Estimates for ideal, clean interfaces

ML-predicted r2SCAN+rVV10 run on P4/mmm NbIr(110) on Pbam Y4C5(110) finished: interfacial work of separation = 3.05 J m⁻²
ML-predicted r2SCAN+rVV10 run on orthorhombic PdSi (011)/tetragonal TiAl (001) interface finished: interfacial work of separation = 3.72 J m⁻²
ML-predicted r2SCAN+rVV10 run on orthorhombic perovskite SrRuO3 (010)/cubic SrTl (110) interface finished: interfacial work of separation = 2.2 J m⁻²
ML-predicted r2SCAN+rVV10 run on tetragonal SmSF (001)/orthorhombic As2O5 (100) interface finished: interfacial work of separation = 0.97 J m⁻²
ML-predicted r2SCAN+rVV10 run on cubic BaF2 (110)/orthorhombic Sc2Se3 (001) interface finished: interfacial work of separation = 0.96 J m⁻²
ML-predicted r2SCAN+rVV10 run on R-3m Sr3P2O8(01-12) on Fm-3m KCl(100) finished: interfacial work of separation = 0.42 J m⁻²
ML-predicted r2SCAN+rVV10 run on P6/mmm LaGa2(0001) on P-3m1 CaMg2Bi2(0001) (remark: this method failed a lab check: work of separation) finished: interfacial work of separation = 1.41 J m⁻²
ML-predicted r2SCAN+rVV10 run on R-3m PtTe(0001) on Fm-3m Pd(111) finished: interfacial work of separation = 2.18 J m⁻²
ML-predicted r2SCAN+rVV10 run on tetragonal Ti5Si4 (001)/cubic V3Ge (100) interface finished: interfacial work of separation = 4.61 J m⁻²
ML-predicted r2SCAN+rVV10 run on Zr (0001) on a B-terminated ScB2 (0001) substrate (remark: this method has passed no lab check, and failed one on pairs that react) finished: interfacial work of separation = 7.86 J m⁻²
ML-predicted r2SCAN+rVV10 run on face-centered cubic Ag (100)/tetragonal Ti2N (111) interface finished: interfacial work of separation = 2.87 J m⁻²
ML-predicted r2SCAN+rVV10 run on cubic LaCd (111)/orthorhombic ScSi (001) interface finished: interfacial work of separation = 1.88 J m⁻²
ML-predicted r2SCAN+rVV10 run on Ce (111) on a Ni2Si (100) substrate (remark: this method has passed no lab check, and failed one on pairs that react) finished: interfacial work of separation = 3.37 J m⁻²
ML-predicted r2SCAN+rVV10 run on WC-type MoP (0001)/hexagonal Cr2AlC (10-10) interface finished: interfacial work of separation = 3.17 J m⁻²
ML-predicted r2SCAN+rVV10 run on fcc Cu (111)/tetragonal ZnGeAs2 (110) interface (remark: this method failed a lab check: work of separation) finished: interfacial work of separation = 1.77 J m⁻²
ML-predicted r2SCAN+rVV10 run on hexagonal NbSi2 (10-10)/face-centered cubic Ag (111) interface finished: interfacial work of separation = 2.14 J m⁻²
ML-predicted r2SCAN+rVV10 run on tetragonal Ir3Si (001)/AuCu3-type TmIn3 (100) interface finished: interfacial work of separation = 3.83 J m⁻²
ML-predicted r2SCAN+rVV10 run on P-3m1 Ni2In3(01-11) on Pnma CaSc2O4(001) (remark: this method failed a lab check: work of separation) finished: interfacial work of separation = 1.05 J m⁻²
ML-predicted r2SCAN+rVV10 run on Fm-3m GeTe(110) on Pmmm KAuO2(001) finished: interfacial work of separation = 0.28 J m⁻²
ML-predicted r2SCAN+rVV10 run on Bi(0001) on TiO2(110) (brookite structure) (remark: this method failed a lab check: a work of adhesion's change between two substrates) finished: interfacial work of separation = 0.37 J m⁻²
ML-predicted r2SCAN+rVV10 run on P42/ncm AuBr(001) on I-42d CuAlTe2(110) finished: interfacial work of separation = 0.25 J m⁻²
ML-predicted r2SCAN+rVV10 run on P63/mmc Zn(0001) on P63/mmc Os(10-10) finished: interfacial work of separation = 3.77 J m⁻²
ML-predicted r2SCAN+rVV10 run on hexagonal Ti2GaC (0001)/rhombohedral Bi2GeTe4 (0001) interface (remark: this method failed a lab check: work of separation) finished: interfacial work of separation = 2.28 J m⁻²
ML-predicted r2SCAN+rVV10 run on trigonal Ti6O (0001)/hexagonal Ti2AlC (0001) interface finished: interfacial work of separation = 4.5 J m⁻²